In place of calculations or measurements, all entries below give a machine-learned model's estimate of what the named method would yield. Some random noise has been added.

We report the ML-estimated r²SCAN minimum segregation energy (interface minus semiconductor interior, at the most favourable site) for the N_Si substitutional defect at the junction of TiOs and Si(111) (remark: an idealized interface) as -2.9 eV.
Result for an Al-for-Si substitution complexed with Ta in an interstitial position in zircon-type ZrSiO4, ML-estimated HSE level, binding energy Eb (positive = bound) for neutral defects: 6.0 eV.
As for an interface between ErAu and SiGe(110) containing boron at a site normally held by Si (remark: an idealized interface), the interfacial segregation energy with ML-estimated r²SCAN comes out at -0.5 eV.
Q: What is the ML-estimated r²SCAN interface segregation energy (lowest-energy interface site minus semiconductor bulk site) for an interstitial sulfur atom at the interface that Si(111) forms with PtGe (remark: an idealized interface)? A: -1.76 eV.
Turning to the Au(111)/polar orthorhombic hafnia-structured ZrO2(110) interface with 12.1 atoms/nm² of oxygen (remark: this method failed a lab check: a work of adhesion's change between two substrates), the ML-estimated r2SCAN+rVV10 work of separation (relaxed, with the impurity staying on whichever surface gives the lower energy) amounts to about 1.0 J/m2.
The ML-estimated r2SCAN+rVV10 result for the film-substrate work of separation (including relaxation, with the impurity remaining on the surface where it is more stable) of the interface between Al(111) and TiSi-ended Ti5Si3(0001) containing boron at 12.5 atoms per nm² (remark: this method has passed no lab check, and failed one on pairs that react) is about 2.6 J/m2.
For the ScNi2Ga/Si(111) heterointerface hosting the Al_Si substitutional defect (remark: an idealized interface), ML-estimated r²SCAN gives the interfacial dopant segregation energy as -1.4 eV.
According to ML-estimated r²SCAN, the interfacial segregation energy (energy at the preferred interface site, taking the semiconductor interior as zero) for a single titanium interstitial where V3Si meets SiGe(110) (remark: an idealized interface) equals -2.4 eV.
In ML-estimated r²SCAN, the relaxed separation work associated with Pt(111) bonded to Pt-ended PtCoO2(0001) with fluorine at 0.86 monolayer coverage in between (remark: not checked against measurements) is 1.5 J/m2.
